Surrogate-model predictions

P21/c Pt5Se4(001) on R-3m KPrTe2(10-14)
functional: ML-estimated r2SCAN+rVV10
remark: this method failed a lab check: work of separation
ideal work of separation: 0.82 J/m^2

LaPb3(111) (Pm-3m)/MgB2(0001) (P6/mmm)
functional: ML-estimated r2SCAN+rVV10
ideal work of separation: 2.45 J/m^2

Pm-3n Mo3Ga(110) on Im-3m Na(110)
functional: ML-estimated r2SCAN+rVV10
ideal work of separation: 1.43 J/m^2

Pt(100) (Fm-3m)/CuI(10-10) (P63mc)
functional: ML-estimated r2SCAN+rVV10
remark: this method failed a lab check: work of separation
ideal work of separation: 1.75 J/m^2

R-3m Bi4Se3(0001) on I4/mmm Bi2O2Se(101)
functional: ML-estimated r2SCAN+rVV10
remark: this method failed a lab check: work of separation
ideal work of separation: 0.35 J/m^2

Pt(001) on top of TaN-terminated Ta2N(11−21)
functional: ML-estimated r2SCAN+rVV10
remark: this method has passed no lab check, and failed one on pairs that react
ideal work of separation: 5.37 J/m^2

ZrSi(111) (Cmcm)/Pt(110) (Fm-3m)
functional: ML-estimated r2SCAN+rVV10
ideal work of separation: 4.52 J/m^2

LaTaO4(001) (P21/c)/CaCN2(01-12) (R-3m)
functional: ML-estimated r2SCAN+rVV10
ideal work of separation: 1.31 J/m^2